1. As2MgO6 in Ibam: ML-r²SCAN+rVV10 shear modulus 38.8 GPa
2. BaCa2Au3 in Cmmm: ML-r2SCAN meta-GGA shear modulus 18.5 GPa
3. Ni5Nb11O32 in Cmmm: ML-r2SCAN meta-GGA shear modulus 90 GPa
4. LiMgNiSi in F-43m: ML-r2SCAN meta-GGA shear modulus 66 GPa
5. PdMo in Pm-3m: ML-r2SCAN meta-GGA shear modulus 96 GPa
6. SrBe(CN2)2 in I4/mcm: ML-r2SCAN meta-GGA shear modulus 34.9 GPa
7. Hf4NSe4 in C2/m: ML-r²SCAN+rVV10 shear modulus 61 GPa
8. CaY3Mn4O12 in P4/mmm: ML-r²SCAN+U shear modulus 88 GPa